Machine-learning estimates, not calculations

{"formula": "Zr5Si3(10-10)/Pd(111)", "xc": "ML-predicted r2SCAN+rVV10", "ideal work of separation [J/m2]": 4.93}
{"formula": "Pbam PbZrO3(011) on P42/mnm ZnF2(101)", "xc": "ML-predicted r2SCAN+rVV10", "ideal work of separation [J/m2]": 1.19}
{"formula": "Cs2HgO2(110)/CdCN2(11-20)", "xc": "ML-predicted r2SCAN+rVV10", "ideal work of separation [J/m2]": 0.72}
{"formula": "Ti5Te4(110)/WSe2(0001)", "xc": "ML-predicted r2SCAN+rVV10", "remark": "this method failed a lab check: work of separation", "ideal work of separation [J/m2]": 0.3}
{"formula": "Cu(110)/SrP(10-10)", "xc": "ML-predicted r2SCAN+rVV10", "remark": "this method failed a lab check: work of separation", "ideal work of separation [J/m2]": 1.85}
{"formula": "PdGe(101)/HfB2(11-20)", "xc": "ML-predicted r2SCAN+rVV10", "ideal work of separation [J/m2]": 3.2}
{"formula": "Pnnm Ti2Se(100) on P63/mmc Tb(10-11)", "xc": "ML-predicted r2SCAN+rVV10", "ideal work of separation [J/m2]": 2.9}
{"formula": "Cu3Sn(001)/WC(10-10)", "xc": "ML-predicted r2SCAN+rVV10", "ideal work of separation [J/m2]": 2.43}